# ML estimates for real and hypothetical materials (not first-principles results)

[ML-r²SCAN] Sr8VZn7Ir2 (Immm): bulk modulus B_0 = 34.1 GPa
[ML-r²SCAN] Ho3Si2Sn4Pd6 (I-4, #82): bulk modulus B_0 = 112 GPa
[ML-r²SCAN] IrCuAl3 (Cmcm, #63): bulk modulus B_0 = 161 GPa
[ML-r2SCAN+rVV10] Sb2GeS4 (Pnma, #62): bulk modulus B_0 = 25.3 GPa
[ML-r2SCAN+U+rVV10] CsUCl4 (C2/c, #15): bulk modulus B_0 = 19.0 GPa
[ML-r2SCAN+rVV10] TlTiCOCl4 (P-1, #2): bulk modulus B_0 = 16.0 GPa
[ML-r²SCAN] TiNb4B6 (Cmmm): bulk modulus B_0 = 271 GPa
[ML-PBEsol] Mg10CuRh3 (P2_1/c, #14): bulk modulus B_0 = 67 GPa
[ML-r2SCAN+U] RaEr2CoO5 (Immm, #71): bulk modulus B_0 = 146 GPa
[ML-r²SCAN] Cs2CdF4 (I4/mmm, #139): bulk modulus B_0 = 39.0 GPa
[ML-r2SCAN+rVV10] NaScHfO4 (R-3c, #167): bulk modulus B_0 = 108 GPa
[ML-r²SCAN] Ac4Pt3O12 (I4/mmm): bulk modulus B_0 = 162 GPa